Estimated by a model fitted to DFT

With ML-estimated HSE06, we obtain for In on Hf's site next to Sn on Hf's site in HfO2 (Pca21) (remark: shallow levels aren't counted) a transition level above valence band (+1/0) of 0.49 eV.